formula & method & remark & Young's modulus [GPa] \\
\hline
melt-quenched amorphous SiLaBZrO$_{x}$N$_{y}$ (Si:La:B:Zr = 46:26:22:6, O:N = 60:40) & ML-r2SCAN+rVV10 & a learned potential made the glass & 93 \\
melt-quenched amorphous indium-germanium-antimony-sulfur (16 at.% In, 7 at.% Ge, 49 at.% Sb and 28 at.% S) & ML-r2SCAN+rVV10 & a learned potential made the glass & 35.7 \\
melt-quenched amorphous Hf₁₆.₇Ta₈.₉Y₈.₅O₆₁.₃N₄.₆ & ML-r2SCAN+rVV10 & a learned potential made the glass & 130 \\
amorphous Na52Ta27Hf21 oxide & ML-r2SCAN+rVV10 & a learned potential made the glass & 68 \\
amorphous cobalt-iron-boron (49 at.% Co, 27 at.% Fe and 24 at.% B) & ML-r2SCAN meta-GGA & a learned potential made the glass; the modulus is about 15% above a fully relaxed glass's & 188 \\
melt-quenched amorphous SiB₀.₄₄₉ & ML-r2SCAN meta-GGA & a learned potential made the glass; the modulus is about 15% above a fully relaxed glass's & 108 \\
amorphous iron-titanium-zirconium (87 at.% Fe, 10 at.% Ti and 3 at.% Zr) & ML-r2SCAN meta-GGA & a learned potential made the glass; the modulus is about 15% above a fully relaxed glass's & 135 \\
melt-quenched amorphous tungsten-magnesium-selenium (38 at.% W, 27 at.% Mg and 35 at.% Se) & ML-r2SCAN+rVV10 & a learned potential made the glass & 73 \\
melt-quenched amorphous In₂₄.₇P₇.₇B₄.₄O₆₃.₁ & ML-r2SCAN+rVV10 & a learned potential made the glass & 85 \\
melt-quenched amorphous zirconium-antimony-sulfur (45 at.% Zr, 15 at.% Sb and 40 at.% S) & ML-r2SCAN+rVV10 & a learned potential made the glass & 79 \\
melt-quenched amorphous Si₂₁.₈Li₁₆Al₄.₂O₅₈ & ML-r2SCAN+rVV10 & a learned potential made the glass & 72 \\
amorphous Al57Si34La9 oxide & ML-r2SCAN+rVV10 & a learned potential made the glass & 102 \\
melt-quenched amorphous Si₂₆.₆Al₅Ba₃.₉O₆₄.₅ & ML-r2SCAN+rVV10 & a learned potential made the glass & 63 \\
amorphous Al84Hf16 oxynitride with 60% N & ML-r2SCAN+rVV10 & a learned potential made the glass & 194 \\
amorphous cobalt-iron-boron (63 at.% Co, 28 at.% Fe and 9 at.% B) & ML-r2SCAN meta-GGA & a learned potential made the glass; the modulus is about 15% above a fully relaxed glass's & 160 \\
melt-quenched amorphous Si₁₃.₇Al₁₁.₉Ti₈.₁P₁.₄O₆₄.₉ & ML-r2SCAN+rVV10 & a learned potential made the glass & 86 \\